Compound, Space group, Functional, Transverse sound velocity [km s⁻¹]
Nb4Rh3Ge, R-3m, ML-r2SCAN, 2.5
La2USe5, Pnma, ML-r2SCAN, 2.2